Surrogate-model predictions for real and hypothetical materials.

ML-r²SCAN with HSE06 band edges run on C6H6CuN8O4 in P2_1/c, No. 14, F_O, in the growth regime where the defect forms most readily (remark: further charges may be stable) finished: formation energy with Fermi level in mid gap = 1.49 eV
an ML model of the study of a defect (r²SCAN+rVV10, against HSE06's band edges) run on N2SeS2O2 in C2/c, No. 15, Sn_S (remark: further charges may be stable) finished: defect's formation energy in mid-gap, under the growth that favours it = 3.17 eV
ML-r²SCAN with HSE06 band edges run on NbO5As in P4/n, No. 85, B_Nb, in the growth regime where the defect forms most readily (remark: further charges may be stable) finished: formation energy with Fermi level in mid gap = 2.99 eV
ML-r²SCAN+rVV10 with HSE06 band edges run on TiGeTe6 in C2/m, No. 12, B_Te, in the growth regime where the defect forms most readily (remark: further charges may be stable) finished: formation energy with Fermi level in mid gap = 2.29 eV
ML-r²SCAN+rVV10 with HSE06 band edges run on niobium trisulfide in P2_1/c, No. 14, Cl_S, in the growth regime where the defect forms most readily (remark: further charges may be stable) finished: formation energy with Fermi level in mid gap = 1.10 eV
ML-r²SCAN+rVV10 with HSE06 band edges run on Tl3Al13S21 in Cm, Mn on Al's site, in the growth that favours it most (remark: further charges may be stable) finished: formation energy with Fermi level in mid gap = 0.25 eV
an ML model of the study of a defect (r²SCAN, against HSE06's band edges) run on Ag6GeO8S in I4_1/amd, No. 141, F_O (remark: further charges may be stable) finished: defect's formation energy in mid-gap, under the growth that favours it = 0.90 eV
ML-r²SCAN with HSE06 band edges run on AgSrP in P6_3/mmc, No. 194, Ge_P, in the growth regime where the defect forms most readily (remark: further charges may be stable) finished: formation energy with Fermi level in mid gap = -0.24 eV
ML-r²SCAN with HSE06 band edges run on LaSiP3 in P2_1/c, No. 14, O_P, in the growth regime where the defect forms most readily (remark: further charges may be stable) finished: formation energy with Fermi level in mid gap = 1.45 eV
ML-r²SCAN+rVV10 with HSE06 band edges run on Cd2HgSeS2 in Cmc2_1, No. 36, F_S, in the growth regime where the defect forms most readily (remark: further charges may be stable) finished: formation energy with Fermi level in mid gap = 0.61 eV
an ML model of the study of a defect (r²SCAN+rVV10, against HSE06's band edges, with one trapped carrier's self-interaction removed) run on ZnErRbSe3 in Cmcm, No. 63, F_Se (remark: further charges may be stable) finished: defect's formation energy in mid-gap, under the growth that favours it = 1.25 eV
ML-r²SCAN with HSE06 band edges run on Zr2MoO12V2 in Pbcn, No. 60, Va_O, in the growth regime where the defect forms most readily (remark: further charges may be stable) finished: formation energy with Fermi level in mid gap = 0.73 eV